The (10-11) surface of Zr3O (P63/mcm) was studied in ML-r²SCAN, where its γ_surf equals 1.89 J m-2. In2Ga4Ni6N3 (I4/mmm) was studied in ML-r2SCAN+rVV10, where its E_f equals -0.21 eV atom⁻¹. Within ML-r2SCAN+rVV10, single-layer bismuth oxychloride in contact with iridium oxide (110) is found to have an unrelaxed W_sep of 0.82 J m-2. Y9VFe2Te12 (Cmcm) was studied in ML-r2SCAN+rVV10, where its estimated Eg equals 0.00 eV. Within ML-r2SCAN+rVV10, the (100) surface of MgBe2S3 (Cmc21) is found to have a γ_surf of 0.68 J m-2. amorphous Ta58Sr24Y18 oxide was studied in ML-r2SCAN+rVV10 (remark: a learned potential made the glass), where its Young's modulus of elasticity equals 83 GPa. Y2AgCuO4 (P-1) was studied in ML-r²SCAN, where its estimated Eg equals 2.18 eV. Ca5Si2As (I4/mcm) was studied in ML-r²SCAN, where its G equals 35.0 GPa. Within ML-r²SCAN, CaNi3Zn2 (P6/mmm) is found to have a G of 59 GPa. Within ML-r2SCAN with HSE06's shift, melt-quenched amorphous Ca0.62W0.38O1.76 (remark: a learned potential made the glass; this method failed a lab check) is found to have an estimated Tauc band gap of 4.61 eV. Within ML-r²SCAN, Ru5Rh4(104) surface (I4/mmm) is found to have a ΔE_O* (r2SCAN) of -0.43 eV. Within ML-r²SCAN, ZrAlGaB2AsO (P-3m1) is found to have a compression modulus of 117 GPa.